ML estimates for known or invented materials (not simulated directly).

monoclinic BaY2Se2S2 (P2/m, #10) by ML-HSE06 hybrid DFT => optical dielectric constant 5.17
MoN2 (Fd-3m) by ML-HSE06 hybrid DFT => optical dielectric constant 10.0
monoclinic ScGa7Se20 (Cm, #8) by ML-r²SCAN and HSE06 => optical dielectric constant 7.86
RaCl3 (P21/m) by ML-PBEsol+U => optical dielectric constant 3.48
rhombohedral Sr2Sc2O5 (R3, #146) by ML-r2SCAN meta-GGA => optical dielectric constant 3.84
monoclinic BaV3O8 (P21/m, #11) by ML-HSE06 hybrid DFT => optical dielectric constant 4.11
rhombohedral KBaHfTaO6 (R3m, #160) by ML-r²SCANh => optical dielectric constant 4.30
orthorhombic LiGaV2O7 (Pmn21, #31) by ML-r2SCAN meta-GGA => optical dielectric constant 3.79
tetragonal CaNb4O9 (P4/n, #85) by ML-HSE06, on the structure from r²SCAN+U => optical dielectric constant 4.64
monoclinic Li2CrF6 (P21/c, #14) by ML-r²SCAN+U and HSE06 => optical dielectric constant 2.41
monoclinic BaZr5O11 (C2, #5) by ML-HSE06, on the structure from r²SCANh => electronic contribution to the relative permittivity at the HSE06 level 4.09
hexagonal Zn6AlN5 (P63/mcm, #193) by ML-r2SCAN meta-GGA => optical dielectric constant 7.23